| crystal | symmetry | case | method | remark | result |
|---|---|---|---|---|---|
| Li4Ti5S2O14 | R3c | (11-20) surface | ML-r2SCAN+rVV10 | - | E_vac − E_VBM 5.5 eV |
| Ni2Ru3 | P-3m1 | Ru–Ni antisite pair, charge: 0 | ML-DFT (r2SCAN) | - | formation energy of a close antisite pair -0.1 eV |
| BeIr6Sb4 | I4/mmm | - | ML-DFT (r2SCAN) | - | bulk modulus K 175 GPa |
| Ir | Fm-3m | dilute Ag solute | ML-DFT (r2SCAN) | - | enthalpy of dissolution of the solute from its elemental form 1.6 eV |
| Ga2GeO5 | Cmcm | Cu incorporated on the Ga sublattice (Cu_Ga) | ML-DD-RSH-CAM | further charges may be stable | (+/0) charge transition level above the VBM 1.2 eV |
| Fe-Co-Hf-W metallic glass (27 at.% Co, 9 at.% Hf and 6 at.% W, balance Fe) | - | - | ML-DFT (r2SCAN) | a learned potential made the glass | energy of formation from the elements 0.1 eV/atom |
| Rb2NaCeF6 | Fm-3m | - | ML-r2SCAN+U | - | electron effective mass m* 13 m₀ |
| orthorhombic Ag2O3(010) deposited on tetragonal SnO2(110) | - | - | ML-r2SCAN+rVV10 with HSE06 band edges | - | valence-band offset (Ag2O3 minus SnO2) 0.6 eV |
| C16H12ZrO5 | P2/c | - | ML-hybrid DFT (HSE06) | - | estimated bandgap 3.5 eV |
| AgAl3P2Te2 | P-4m2 | Ag migration by the interstitial mechanism, charge: 1, path: the easiest | ML-r2SCAN+rVV10 on a learned potential's paths | - | migration barrier E_m 0.1 eV |
| AgPaSiO5 | C2/c | - | ML-hybrid DFT (HSE06) | - | high-frequency dielectric constant 3.5 |
| 2L-TaCoTe2 | - | - | ML-r2SCAN+rVV10 | this method failed a lab check | ideal work of separation 0.37 J/m^2 |
| Zr6O10N10F2 | P21/c | F–O antisite pair, charge: 0 | ML-r2SCAN+rVV10 | - | formation energy of a close antisite pair 0.6 eV |
| AlxGa1−xSb (x = 0.875)–InAs1−xPx (x = 0.625) heterointerface (substrate: In0.375Al0.625Sb(001)) | - | - | ML-HSE06 + SOC | this method failed a lab check | conduction-band offset (InAs0.375P0.625 minus Al0.875Ga0.125Sb) -1.1 eV |
| copper chromite | Cc | - | ML-hybrid DFT (HSE06) | - | high-frequency dielectric constant 5.4 |
| β-AlInxGa1−xO3 (x = 0.25)–β-(InxGa1−x)2O3 (x = 0.125) heterointerface (substrate: β-Al0.5Ga1.5O3(−201)) | - | - | an ML model of a dielectric-dependent hybrid + SOC | this method failed a lab check | conduction-band offset (β-In0.25Ga1.75O3 minus β-AlIn0.25Ga0.75O3) -0.7 eV |
| Ti8Co2CuC8 | P4/nmm | - | ML-DFT (r2SCAN) | - | bulk modulus K 233 GPa |
| Sr6YRh(BO3)6 | R-3 | temp. 300 K | ML-DFT (r2SCAN) | - | isotopically pure lattice thermal conductivity 2.1 W/m·K |
| LaBiCu2O2Se2 | P4mm | N incorporated on the Se sublattice (N_Se) | ML-DD-RSH-CAM | further charges may be stable | (0/-) charge transition level above the VBM 0.6 eV |
| F-43m GaAs(110) on Fm-3m Cu(100) | - | - | ML-r2SCAN+rVV10 | this method failed a lab check | work of separation W_sep 1.8 J/m^2 |
| Dy5S4 | R-3m | - | ML-DFT (r2SCAN) | - | E_f -2.0 eV/atom |
| (401) SbSi3Te6 surface | Cm | - | ML-DFT (r2SCAN) | - | surface energy σ 0.2 J/m^2 |
| CrC2 | P21/m | - | ML-r2SCAN+rVV10 | - | E_f 0.1 eV/atom |
| BaSnO3–KNbO3 heterointerface (substrate: KTaO3(001)) | - | - | an ML model of a dielectric-dependent hybrid + SOC | this method failed a lab check | conduction-band offset (KNbO3 minus BaSnO3) -0.3 eV |